Machine-learning estimates, not calculations

Q: What does ML-estimated HSE06 give for a Cl_i interstitial beside boron replacing a gallium atom in wurtzite GaN?
A: The complex binding energy for total charge 0 is 1.31 eV.

Task: estimate the ML-estimated HSE06 result for substitutional silicon on the boron sublattice beside substitutional arsenic on the nitrogen sublattice in cubic BN.
Answer: complex binding energy, As_N(0) + Si_B(-1) → As_N–Si_B(-1) 1.15 eV

Q: What does surrogate HSE06 give for a vacancy on the Si sublattice immediately neighbouring Ca at a site normally held by Si in zircon, ZrSiO4?
A: The pair binding energy (Ca_Si(0) + v_Si(0) → Ca_Si–v_Si(0)) is 2.42 eV.

Task: estimate the ML-HSE06 result for the Sn_C-O_i complex in 4H-SiC.
Answer: binding energy (positive if they attract) (between neutral defects) 0.35 eV

Task: estimate the ML-HSE06 result for silicon replacing a lanthanum atom beside a molybdenum atom occupying a lanthanum site in hexagonal La2O3.
Answer: reaction energy gain for Mo_La(-3) + Si_La(-1) → Mo_La–Si_La(-4) 0.45 eV

Q: What does ML-predicted HSE06 give for B on Zr's site next to N on O's site in monoclinic ZrO2?
A: The binding energy with the Fermi level at mid-gap is 0.1 eV.

Task: estimate the ML-predicted HSE06 result for Ag occupying one Si site and an interstitial Li atom on neighbouring sites in diamond cubic Si.
Answer: binding energy in the neutral charge state 1.2 eV

Q: What does ML-predicted HSE06 give for Fe at a site normally held by Ga immediately neighbouring one Hf atom in place of a host Ga atom in β-Ga2O3?
A: The binding energy with pair and constituents neutral is 1 eV.

Task: estimate the ML-predicted HSE06 result for substitutional S on the O site immediately neighbouring the Zn-on-Ga substitution in crystalline InGaZnO4, with Ga and Zn ordered in rows.
Answer: energy lowering upon pairing, S_O(+4) + Zn_Ga(+1) → S_O–Zn_Ga(+5) 2.81 eV

Task: estimate the estimated HSE06 result for a nearest-neighbor pair of Te substituting for S and N in place of one S atom in molybdenite (MoS2) (P63/mmc).
Answer: complex binding energy with E_F at mid-gap 0.21 eV

Q: What does ML-HSE06 give for the Ta_Al-N_i complex in wurtzite AlN?
A: The binding energy of the pair in charge state -1 is 2.69 eV.

Task: estimate the ML-HSE06 result for a Cl_Ge substitution paired with a Li atom at an interstitial site in diamond-cubic Ge (Fd-3m).
Answer: fixed-charge binding energy for Cl_Ge(-1) + Li_i(+1) → Cl_Ge–Li_i(0) 0.99 eV

Q: What does estimated HSE06 give for a nearest-neighbor pair of an extra, interstitial beryllium atom and a boron atom occupying a germanium site in SiGe, ordered as zinc blende (the real alloy is random)?
A: The binding energy associated with B_Ge(-1) + Be_i(+2) → B_Ge–Be_i(+1) is 0.87 eV.

Task: estimate the ML-estimated HSE06 result for a complex of tungsten in place of one aluminum atom and a vacant aluminum site in θ-Al2O3.
Answer: binding energy of the neutral pair 7.62 eV

Task: estimate the ML-HSE06 result for an extra Li atom between lattice sites and a single F atom replacing O side by side in monoclinic HfO2.
Answer: fixed-charge binding energy for F_O(-1) + Li_i(-1) → F_O–Li_i(-2) 0.57 eV

Task: estimate the ML-estimated HSE06 result for an As atom occupying a Ga site paired with a Be_i interstitial in ZB GaAs.
Answer: binding energy (positive if they attract) (between neutral defects) 1.14 eV

Q: What does estimated HSE06 give for the In-on-Ti substitution adjacent to a single Ga atom replacing Ti in rutile TiO2?
A: The binding energy (positive if they attract) (between neutral defects) is 0.51 eV.

Task: estimate the ML-predicted HSE06 result for Br at an O site next to a Na_Hf substitution in HfZrO4 (Pc) (an ordered alloy).
Answer: fixed-charge binding energy (q = +3) 1.88 eV

Q: What does ML-HSE06 give for Zn on the Si sublattice and a single H interstitial on neighbouring sites in HfSiO4 (I41/amd)?
A: The binding energy (Fermi level at the conduction band's bottom) is -0.63 eV.

Q: What does ML-HSE06 give for the first-neighbour pair formed by the Cd_W substitutional defect and the Mo_W substitutional defect in bulk 2H-WS2?
A: The binding energy (positive if they attract) (Fermi level at the valence band's top) is 0.03 eV.

Task: estimate the surrogate HSE06 result for the Si_In-K_i complex in In0.5Ga0.5As, with In and Ga in alternate (001) planes (the real alloy is mostly random).
Answer: energy gain upon Si_In(+1) + K_i(+1) + 2 e⁻ → Si_In–K_i(0) -0.3 eV

Task: estimate the ML-predicted HSE06 result for Se on the O site beside B substituting for Sc in cubic Sc2O3 (Ia-3).
Answer: binding energy of the complex formed via B_Sc(-2) + Se_O(0) → B_Sc–Se_O(-2) 1.65 eV

Task: estimate the ML-HSE06 result for one Mn atom in an interstitial position and As occupying one Sn site side by side in rutile SnO2 (P42/mnm).
Answer: reaction energy gain for As_Sn(+1) + Mn_i(0) → As_Sn–Mn_i(+1) 1.17 eV

Task: estimate the ML-predicted HSE06 result for one Lu atom in place of a host Si atom paired with As occupying one Si site at nearest-neighbour distance in α-quartz SiO2 (P3221).
Answer: fixed-charge binding energy (q = +1) 0.65 eV